ML-hybrid DFT (HSE06) predicts that Li2CdGeO4 in Pc has an estimated band gap E$_{g}$ of 4.20 eV.

ML-r²SCAN with hybrid band edges gives the germanium/a-Zn$_{2}$O$_{3}$ interface (remark: a learned potential made the glass; this method failed a lab check) a ΔE$_{c}$ (barrier for electrons) of 0.23 eV.